A fitted model's guesses for possibly hypothetical materials (not calculations):

Q: What does an ML model of a learned potential give for amorphous 49.3Al$_{2}$O$_{3}$-26.9SiO$_{2}$-23.9SrO (mol%)?
A: The dens. is 3.05 g/cm³.

Q: What does an ML model of a learned potential give for amorphous Si75Mg17Al8 oxide?
A: The dens. is 2.32 g/cm³.

Task: estimate the ML model of a learned potential result for amorphous 54.5GeO$_{2}$-38.5SrO-7Y$_{2}$O$_{3}$ (mol%).
Answer: dens. 4.21 g/cm³

Q: What does an ML model of a learned potential give for a-As$_{22}$Ge$_{25}$S$_{53}$?
A: The dens. is 3.11 g/cm³.

Q: What does an ML model of a learned potential give for a-Ge$_{25}$Te$_{54}$Se$_{21}$?
A: The dens. is 4.96 g/cm³.

Task: estimate the ML model of a learned potential result for amorphous As90Y10 oxynitride with 24% N.
Answer: dens. 4.14 g/cm³

Task: estimate the ML model of a learned potential result for a-Si$_{47}$As$_{8}$Se$_{45}$.
Answer: dens. 3.30 g/cm³

Task: estimate the ML model of a learned potential result for a-As$_{7}$S$_{8}$Se$_{66}$Te$_{19}$.
Answer: dens. 4.38 g/cm³

Task: estimate the ML model of a learned potential result for a-Ge$_{0.52}$Mg$_{0.48}$O$_{1.345}$N$_{0.117}$.
Answer: dens. 3.50 g/cm³

Task: estimate the ML model of a learned potential result for amorphous Ge21Si6Se73.
Answer: dens. 3.72 g/cm³

Task: estimate the ML model of a learned potential result for a-Si$_{0.81}$Ta$_{0.12}$Al$_{0.07}$O$_{1.187}$N$_{0.559}$.
Answer: dens. 3.31 g/cm³

Q: What does an ML model of a learned potential give for a-Ge$_{23}$Sb$_{12}$Si$_{6}$Se$_{59}$?
A: The dens. is 4.43 g/cm³.